Output of a DFT surrogate for materials that may not exist (not simulated directly).

According to ML-DFT-r2SCAN, a V_Sm^0 center in Sm-Ni-Pb compound Sm2Ni2Pb (P4/mbm, tetragonal) (μ_Sm at the Sm-rich limit) has a ΔEf of 3.08 eV.
According to ML-DFT-r2SCAN, the potassium thallium tin oxide KTlSnO3 (P-3m1, trigonal) has a valence-band hole effective mass of 1.29 m0.
According to ML-DFT-r2SCAN, Al3Ti on amorphous HfSiO4 (remark: a learned potential made the glass; this method failed a lab check) has a Φm,eff of 3.90 eV.
At the ML-r2SCAN+U+rVV10 level, Cl2H2Ni (Cccm, orthorhombic) shows a valence-band hole effective mass of 2.18 m0.
According to ML-DFT-r2SCAN, Al2As2Se2Si (Cm, monoclinic) has a high-frequency dielectric constant ε∞ (r2SCAN) of 7.43.
At the ML-DFT-r2SCAN level, AgAsMg2Na7P3 (P4mm, tetragonal) (remark: without LO-TO splitting) shows a highest phonon wavenumber at q = 0 (without LO–TO splitting) of 348 cm⁻¹.
According to ML-r2SCAN+U, ZnNiGe2O6 (P21/c) has an effective mass of electrons of 0.33 m0.
At the ML-DFT-r2SCAN level, Ru3Al2Sn (P4/mmm) shows a plasma energy of 6.43 eV.
At the ML-r2SCAN+rVV10 level, tetragonal ZnF2(100)/tetragonal Ba2ZrS4(001) (remark: this method failed a lab check) shows an ideal work of separation of 0.87 J/m^2.
According to ML-r2SCAN+rVV10, HfSiAlOxNy glass (Hf:Si:Al = 70:21:9, O:N = 52:48) (remark: a learned potential made the glass) has a density of 8.20 g/cm^3.
According to an ML model of a dielectric-dependent hybrid+SOC, the junction between Pb0.5Ba0.5HfO3 and SrSnO3, (001) orientation, at the in-plane lattice constant of LaYO3 (remark: this method failed a lab check) has a conduction band offset of SrSnO3 with respect to Ba0.5Pb0.5HfO3 of -1.46 eV.
According to ML-DFT-r2SCAN, Y2TiCo3 (Cmcm) has an E_f of -0.11 eV per atom.
At the ML-r2SCAN+rVV10 level, LiCdBr3 (R-3) shows an effective mass of electrons of 0.36 m0.
According to ML-r2SCAN+rVV10, Si0.36P0.64 glass (2.450 g/cm3) (remark: a learned potential made the glass) has a formation energy E_f of 0.05 eV per atom.
According to ML-r2SCAN+rVV10, Fm-3m Rh(111) on Pmn21 AgCd2GaS4(110) (remark: this method failed a lab check) has an ideal work of separation of 1.71 J/m^2.
According to ML-DFT-HSE06, K2Mg2O10S7Se2Ti4 (P-1, triclinic) has an estimated VBM–CBM gap of 1.93 eV.
At the ML-DFT-r2SCAN level, AgNiPdSi (Pna2_1, orthorhombic) shows a bulk modulus B of 158 GPa.
At the ML-r2SCAN on a learned potential's paths level, Ti_i diffusion in Ni-Pd-Ti compound NiPdTi (P4/nmm, tetragonal) (path: the easiest) shows a migration energy ΔEm of 0.85 eV.
At the ML-r2SCAN+rVV10 with HSE06 band edges level, TiO2(101) (I4_1/amd) deposited on cubic Cu2O(110) shows a valence band offset of TiO2 with respect to Cu2O of -2.67 eV.
At the ML-r2SCAN0 level, Be2O7RaSi2 (Pmn2_1, orthorhombic) shows an estimated VBM–CBM gap of 7.71 eV.
According to ML-r2SCAN+rVV10, the NiSi2(111)/single-layer GeSe contact has an unrelaxed interfacial cleavage energy of 1.09 J/m^2.
At the ML-DFT-r2SCAN level, C3Ge4Te (R-3m, rhombohedral) shows an E_f of 0.15 eV per atom.
According to ML-r2SCAN with HSE06 band edges, Fe on Er's site in ErCuS2 (Pnma) (in the growth that favours it most) (remark: further charges may be stable) has a formation energy with the Fermi level at midgap of 0.55 eV.
At the ML-DFT-r2SCAN level, Zn and Co on each other's sites in Fe2Co4ZnGa (P4/mmm) (charge: 0) shows a formation energy of a close antisite pair of 0.10 eV.